Estimated by a model fitted to DFT

alpha-Al₂O₃ in R-3c, O-site S paired with a vacancy on the Al sublattice; estimated HSE06; binding energy (positive if they attract) (between neutral defects) 5.05 eV
zinc-blende Si₀.₅Ge₀.₅, Ge-site P paired with N at an interstitial site, ordered mixed crystal; estimated HSE06; binding energy (positive if they attract) (between neutral defects) 1.45 eV
β-Ga₂O₃ in C2/m, Ga-site Al paired with O-site N; ML-HSE06; binding energy (positive if they attract) (Fermi level at the host's own trapped hole's level) -0.53 eV
c-In₂O₃, K at an interstitial site paired with N at an interstitial site; ML-estimated HSE06; binding energy (positive if they attract) (between neutral defects) 1.19 eV
cubic CeO₂, O-site Se paired with Cr at an interstitial site; ML-estimated HSE06; binding energy (positive if they attract) (Se_O(0) + Cr_i(+2) → Se_O–Cr_i(+2)) 0.51 eV
diamond (C), substitutional O atom paired with a substitutional Te atom; ML-estimated HSE06; binding energy (positive if they attract) (between neutral defects) 5.64 eV
monoclinic HfO₂, Fe at an interstitial site paired with Ni at an interstitial site; ML-HSE06; binding energy (positive if they attract) (between neutral defects) 0.47 eV
GaN, Ga-site La paired with Ga-site Zn; ML-HSE06; binding energy (positive if they attract) (La_Ga(0) + Zn_Ga(0) → La_Ga–Zn_Ga(0)) 0.56 eV
rutile GeO₂ in P4₂/mnm, Ge-site C paired with Ge-site C; ML-predicted HSE06; binding energy (positive if they attract) (Fermi level at the valence band's top) 1.07 eV
diamond cubic Si in Fd-3m, interstitial H next to interstitial Na; ML-predicted HSE06; binding energy (positive if they attract) (Fermi level at the valence band's top) -0.32 eV
cubic Y2O3 in Ia-3, As on O's site next to Sr on Y's site; ML-HSE06; binding energy (positive if they attract) (As_O(+5) + Sr_Y(-1) → As_O–Sr_Y(+4)) 2.05 eV
alpha-quartz SiO₂, N at an interstitial site paired with Na at an interstitial site; estimated HSE06; binding energy (positive if they attract) (between neutral defects) 5.21 eV
tetragonal TiSrO₃ in I4/mcm, O-site F paired with Sr-site Re; estimated HSE06; binding energy (positive if they attract) (F_O(+1) + Re_Sr(+1) → F_O–Re_Sr(+2)) -0.03 eV
HfSiO₄ in I4₁/amd, O-site C paired with Hf-site W; ML-HSE06; binding energy (positive if they attract) (between neutral defects) 3.09 eV
monoclinic ZrO₂ in P2₁/c, O-site Cl paired with Zr-site Nb; ML-estimated HSE06; binding energy (positive if they attract) (Fermi level at the host's own trapped hole's level) -0.42 eV
zircon (ZrSiO₄), Si-site Sr paired with N at an interstitial site; estimated HSE06; binding energy (positive if they attract) (Sr_Si(-2) + N_i(0) → Sr_Si–N_i(-2)) 0.6 eV
molybdenite (MoS₂) in P6₃/mmc, Cr at an interstitial site paired with Cu at an interstitial site; estimated HSE06; binding energy (positive if they attract) (Cr_i(0) + Cu_i(0) → Cr_i–Cu_i(0)) 0.88 eV
ZnGaInO₄ in P2/m, antisite Ga on the Zn sublattice paired with In-site Mg, ordered mixed crystal; ML-HSE06; binding energy (positive if they attract) (Ga_Zn(+1) + Mg_In(-1) → Ga_Zn–Mg_In(0)) 0.35 eV
4H-SiC, Si-site N paired with Si-site Sb; ML-predicted HSE06; binding energy (positive if they attract) (N_Si(0) + Sb_Si(+1) → N_Si–Sb_Si(+1)) 0.35 eV
ZnO, Zn-site Mo paired with Li at an interstitial site; ML-estimated HSE06; binding energy (positive if they attract) (between neutral defects) -0.14 eV
Cu2O in Pn-3m, Te on O's site next to interstitial Li; ML-HSE06; binding energy (positive if they attract) (Fermi level at the valence band's top) 0.03 eV
AlAs, Al-site La paired with As-site P; surrogate HSE06; binding energy (positive if they attract) (La_Al(0) + P_As(0) → La_Al–P_As(0)) 0.21 eV
sphalerite (ZnS), S-site C paired with Co at an interstitial site; ML-predicted HSE06; binding energy (positive if they attract) (between neutral defects) 3.86 eV
wurtzite AlN in P63mc, C on N's site next to interstitial Al; surrogate HSE06; binding energy (positive if they attract) (C_N(-1) + Al_i(+3) → C_N–Al_i(+2)) 2.93 eV
GaAs, Ga-site Li paired with a vacancy on the As sublattice; ML-estimated HSE06; binding energy (positive if they attract) (Li_Ga(-2) + v_As(+1) → Li_Ga–v_As(-1)) 1.41 eV
rhombohedral AlLaO₃ in R-3c, Al-site Ga paired with Al-site Zr; ML-HSE06; binding energy (positive if they attract) (Ga_Al(+1) + Zr_Al(+1) → Ga_Al–Zr_Al(+2)) -0.03 eV
CuAu-type In₀.₅Ga₀.₅As, Ga-site Al paired with In-site Li, ordered mixed crystal; ML-estimated HSE06; binding energy (positive if they attract) (Fermi level at mid-gap) -0.07 eV
GaP, Ga-site Ti paired with the P self-interstitial; ML-HSE06; binding energy (positive if they attract) (Ti_Ga(0) + P_i(+1) → Ti_Ga–P_i(+1)) 0.87 eV
cubic Sc₂O₃, O-site Cl paired with Sc-site In; ML-predicted HSE06; binding energy (positive if they attract) (Cl_O(+1) + In_Sc(0) → Cl_O–In_Sc(+1)) 0.34 eV
2H-WSe₂, W-site Mg paired with Se-site P; ML-predicted HSE06; binding energy (positive if they attract) (Fermi level at the conduction band's bottom) -1.24 eV